# Values estimated by a neural network for materials that may not exist

ML-r2SCAN with HSE06's shift run on SrO-SiO₂-ZrO₂ glass (molar ratio 46:45:9) (remark: a learned potential made the glass; this method failed a lab check) finished: predicted Tauc band gap = 5.80 eV
ML-r2SCAN with HSE06's shift run on Hf₀.₆₁Sc₀.₂₃Sr₀.₁₆O₁.₀₁N₀.₄₈ glass (remark: a learned potential made the glass; this method failed a lab check) finished: predicted Tauc band gap = 3.60 eV
ML-r2SCAN with HSE06's shift run on amorphous Ta92Al8 oxide (remark: a learned potential made the glass; this method failed a lab check) finished: predicted Tauc band gap = 4.70 eV
ML-r2SCAN with HSE06's shift run on BaO-Bi₂O₃ glass (molar ratio 88.9:11.1) (remark: a learned potential made the glass; this method failed a lab check) finished: predicted Tauc band gap = 3.10 eV
ML-r2SCAN with HSE06's shift run on Se₅₆Ge₁₅Sn₁₅Sb₁₄ glass (remark: a learned potential made the glass; this method failed a lab check) finished: predicted Tauc band gap = 1.22 eV
ML-r2SCAN with HSE06's shift run on amorphous Si47P36B17 oxide (remark: a learned potential made the glass; this method failed a lab check) finished: predicted Tauc band gap = 7.72 eV
ML-r2SCAN with HSE06's shift run on Zr₀.₉₃La₀.₀₇O₁.₅N₀.₃₁ glass (remark: a learned potential made the glass; this method failed a lab check) finished: predicted Tauc band gap = 3.71 eV
ML-r2SCAN with HSE06's shift run on Te₄₂As₂₉Ge₁₅Si₁₄ glass (remark: a learned potential made the glass; this method failed a lab check) finished: predicted Tauc band gap = 0.76 eV
ML-r2SCAN with HSE06's shift run on HfO₂-Ta₂O₅-SiO₂ glass (molar ratio 91:5.8:3.2) (remark: a learned potential made the glass; this method failed a lab check) finished: predicted Tauc band gap = 5.13 eV
ML-r2SCAN with HSE06's shift run on Ta₂O₅-Ga₂O₃-BaO glass (molar ratio 70.9:10.9:18.2) (remark: a learned potential made the glass; this method failed a lab check) finished: predicted Tauc band gap = 4.75 eV
ML-r2SCAN with HSE06's shift run on HfO₂-SrO-Al₂O₃-GeO₂ glass (molar ratio 39.8:37.6:10.5:12.2) (remark: a learned potential made the glass; this method failed a lab check) finished: predicted Tauc band gap = 5.39 eV
ML-r2SCAN with HSE06's shift run on Ti₀.₉₆Ba₀.₀₄O₀.₆₄N₀.₈₈ glass (remark: a learned potential made the glass; this method failed a lab check) finished: predicted Tauc band gap = 2.83 eV